# Predictions of a model fitted to DFT for real and hypothetical materials (not calculations)

With ML-r²SCAN shifted to the HSE06 gap, we obtain for MgAlSiAgS5 in P-62m a refractive index nc at 589 nm of 2.3.